Machine-learning estimates, not calculations

ML-estimated r²SCAN+rVV10 gives the tetragonal MoSi2(101)/α-Ga(100) interface a W_sep of 2.06 J m-2.
ML-estimated r²SCAN+rVV10 predicts that the orthorhombic Ni2Si(001)/monoclinic Ta2O5(100) interface (remark: this method failed a lab check: work of separation) has a W_sep of 1.24 J m-2.